Approximate values from a learned model for real and hypothetical materials.

formula & functional & electron barrier [eV] \\
\hline
Nb(110) on YF$_{3}$(001) & ML-r2SCAN+rVV10 with HSE06 band edges & 3.41 \\
Cu$_{3}$Au(111) on CaTiO$_{3}$(100) & ML-r2SCAN+rVV10 with HSE06 band edges & 0.28 \\
Re(0001) on zinc blende-type BN(110) & ML-r2SCAN+rVV10 with HSE06 band edges & 3.21 \\
Cu(001) on ScN(001) (rock salt structure) & ML-r2SCAN+rVV10 with HSE06 band edges & -0.18 \\
Zr(0001) on rutile-type TiO$_{2}$(110) & ML-r2SCAN+rVV10 with HSE06 band edges & 0.30 \\
CuAu(101) on MgCO$_{3}$(10−14) & ML-r2SCAN+rVV10 with HSE06 band edges & 3.09 \\
Ir(001) on SrMoO$_{4}$(001) & ML-r2SCAN+rVV10 with HSE06 band edges & 1.40 \\
CuZn(110) on KCl(110) & ML-r2SCAN+rVV10 with HSE06 band edges & 2.99 \\
Zn(0001) on rutile-type GeO$_{2}$(110) & ML-r2SCAN+rVV10 with HSE06 band edges & 0.22 \\
Os(0001) on quartz-type SiO$_{2}$(0001) & ML-r2SCAN+rVV10 with HSE06 band edges & 3.21 \\
Na(110) on YPO$_{4}$(100) & ML-r2SCAN+rVV10 with HSE06 band edges & 2.17 \\
Pb(001) on NaCl(001) (rock salt structure) & ML-r2SCAN+rVV10 with HSE06 band edges & 2.87 \\
Cd(0001) on SiO2(111) (α-cristobalite structure) & ML-r2SCAN+rVV10 with HSE06 band edges & 4.55 \\
Ag(001) on Al-terminated LiAlO$_{2}$(101) & ML-r2SCAN+rVV10 with HSE06 band edges & 3.25 \\
Fe(110) on K-terminated KMgF$_{3}$(001) & ML-r2SCAN+rVV10 with HSE06 band edges & 4.22 \\
Mg(0001) on rutile-type GeO$_{2}$(110) & ML-r2SCAN+rVV10 with HSE06 band edges & 0.24 \\
W(110) on YAlO$_{3}$(100) & ML-r2SCAN+rVV10 with HSE06 band edges & 2.98 \\
In(101) on Ta3N5(110) (pseudobrookite structure) & ML-r2SCAN+rVV10 with HSE06 band edges & 0.22 \\
Pb(001) on Sr2TiO4(001) (K2NiF4 structure) & ML-r2SCAN+rVV10 with HSE06 band edges & 0.99 \\
Zr(0001) on LaInO$_{3}$(010) & ML-r2SCAN+rVV10 with HSE06 band edges & 0.95 \\
Ga(010) on CdF$_{2}$(111) & ML-r2SCAN+rVV10 with HSE06 band edges & 0.26 \\
Ni(111) on WO$_{3}$(010) & ML-r2SCAN+rVV10 with HSE06 band edges & -0.02 \\
AgMg(110) on Na$_{2}$O(111) & ML-r2SCAN+rVV10 with HSE06 band edges & 2.33 \\
CuAu(101) on LaGaO$_{3}$(120) & ML-r2SCAN+rVV10 with HSE06 band edges & 2.69 \\